Machine-learning estimates, not calculations

ferroelectric orthorhombic HfO2, Al_Hf-Te_O complex by ML-estimated HSE06 → neutral complex dissociation energy 2.45 eV